| Compound | Symmetry | Theory | Lattice contribution to the thermal conductivity at 300 K (directional average, single isotope per element, r2SCAN + BTE) [W/(m K)] |
|---|---|---|---|
| AsGaS3 | Pna21, no. 33 | ML-r2SCAN meta-GGA | 1.53 |